Estimates, from a fitted model

Table. ML-estimated refractive index.
TlBa2ScCu2O7 | 2.5
HfHg$_{2}$Te$_{4}$ | 3.7
K2Ba(CO3)2 | 1.6
Zn$_{2}$H$_{8}$Se$_{3}$I$_{2}$O$_{12}$ | 1.8
Co$_{2}$K$_{2}$O$_{12}$S$_{3}$ | 1.6
Sr3ScCrCl6O21 | 1.7
BaH$_{2}$CBrO$_{3}$ | 1.7
Li2MgAlF7 | 1.4
C$_{2}$O$_{3}$ | 1.6
Cs$_{3}$CuCl$_{5}$ (space group I4/mcm) | 1.6
Nb$_{0.1}$Ta$_{0.9}$AgO$_{3}$ | 2.4
Ge0.88Zr0.005Sb0.1Te0.92S0.08 (space group R3m) | 5.0
Sr$_{2}$Fe$_{0.32}$Ni$_{0.68}$TeO$_{6}$ | 2.0
Ca$_{3}$Fe$_{2}$Zr$_{3}$O$_{12}$ | 2.1
Na$_{3}$LiSmMnBr$_{9}$ | 1.8
Na3DyAl2O6 | 1.7